Machine-learning estimates, not calculations

compound	symmetry	case	theory	result
monoclinic HfO2	P21/c	extra, interstitial Li atom paired with interstitial Li	ML-HSE06	binding energy of the pair in charge state +2 -0.1 eV
4H-SiC	P63mc	C_i interstitial paired with a Ni_i interstitial	ML-estimated HSE06	pair binding energy (C_i(-2) + Ni_i(0) → C_i–Ni_i(-2)) 1.64 eV